{"compound": "melt-quenched amorphous Sb₃₉Sn₁₇S₉Te₃₅", "method": "ML-r2SCAN+rVV10", "remark": "a learned potential made the glass", "energy of formation [eV/atom]": -0.05}
{"compound": "amorphous Mo96Si4 oxide", "method": "ML-r2SCAN+rVV10", "remark": "a learned potential made the glass", "energy of formation [eV/atom]": -2.25}
{"compound": "melt-quenched amorphous 66.7SiO₂-33.3Al₂O₃ (mol%)", "method": "ML-r2SCAN+rVV10", "remark": "a learned potential made the glass", "energy of formation [eV/atom]": -3.05}
{"compound": "melt-quenched amorphous Hf₃₁Sb₁₉Se₅₀", "method": "ML-r2SCAN+rVV10", "remark": "a learned potential made the glass", "energy of formation [eV/atom]": -0.98}
{"compound": "melt-quenched amorphous Si₂₁Zr₅₉Ge₂₀", "method": "ML-r2SCAN+rVV10", "remark": "a learned potential made the glass", "energy of formation [eV/atom]": -0.66}
{"compound": "melt-quenched amorphous Sb₁₄Si₁₁Ag₃Se₇₂", "method": "ML-r2SCAN+rVV10", "remark": "a learned potential made the glass", "energy of formation [eV/atom]": -0.16}
{"compound": "amorphous Ge13Sb53Te34", "method": "ML-r2SCAN+rVV10", "remark": "a learned potential made the glass", "energy of formation [eV/atom]": 0.08}
{"compound": "amorphous Y50Si37Li13 oxide", "method": "ML-r2SCAN+rVV10", "remark": "a learned potential made the glass", "energy of formation [eV/atom]": -3.42}
{"compound": "a-Ta₈₆B₈Co₆", "method": "ML-DFT (r2SCAN)", "remark": "a learned potential made the glass", "energy of formation [eV/atom]": 0.07}
{"compound": "melt-quenched amorphous 60Nb₂O₅-40SiO₂ (mol%)", "method": "ML-r2SCAN+rVV10", "remark": "a learned potential made the glass", "energy of formation [eV/atom]": -2.86}
{"compound": "melt-quenched amorphous 72.6SiO₂-13.4Al₂O₃-9.6La₂O₃-4.5Nb₂O₅ (mol%)", "method": "ML-r2SCAN+rVV10", "remark": "a learned potential made the glass", "energy of formation [eV/atom]": -3.13}
{"compound": "amorphous Ag53In47 oxide", "method": "ML-r2SCAN+rVV10", "remark": "a learned potential made the glass", "energy of formation [eV/atom]": -1.20}